Estimates, from a fitted model

For each compound: ML-estimated formation energy [eV atom⁻¹]; ML-estimated mean atomic volume [Å^3]
americium disulfide (AmS2): -1.87, 20.9
Br6K2Po: -1.20, 35.0
Mo3Na4Ni2O16U2: -2.38, 12.45
PuTe2: -1.22, 28.8
AgU: 0.10, 22.0
NpY13: -0.06, 32.4
Tl2NaPuCl6: -1.85, 29.3
GeO4Pu: -2.75, 12.73
ThBSe: -1.35, 19.62
PaCo13: -0.07, 12.23
Cl8PuTi: -1.88, 28.6
Ru3Th2: -0.41, 20.2
SrPuO3: -3.45, 15.48
GaO6PaPb2: -2.32, 14.34
U0.65Ti2.35O6 (C2/m): -3.38, 11.66
Co4PuS5: -0.88, 15.86
F4Fe2RaS2: -2.35, 17.43
Cs2LiPuCl6: -2.38, 30.0
neptunium monoxide (NpO) (Fm-3m): -2.76, 14.92
PaI4: -1.15, 40.0
Np2S5: -1.55, 20.9
PaF4: -4.04, 14.21
O8Pu3Zr: -3.63, 13.01
U0.67Ti2.33O6: -3.38, 11.55